Values estimated by a neural network for materials that may not exist (not calculations).

crystal  space group  functional  vibrational free energy (1000 K) [meV/atom]
Ag2 Co1 F6 Mg1  P21/c  ML-r²SCAN+U  -338
Mg1 O4 Sc2  P-3m1  ML-r2SCAN  -181